Surrogate-model predictions

P6322 Ni3N(11-21) on Pm-3m MgAu(110) by estimated r²SCAN+rVV10 -> work of interfacial separation 2.78 J/m2